{"compound": "Re3Tl on amorphous ZrO2", "method": "ML-r2SCAN meta-GGA", "remark": "a learned potential made the glass", "unrelaxed work of adhesion [J/m2]": 0.45}
{"compound": "Al2O3 covered by crystalline TaAlN2, with 4.5 O/nm² at the interface", "method": "ML-r2SCAN meta-GGA", "remark": "a learned potential made the glass", "unrelaxed work of adhesion [J/m2]": 4.48}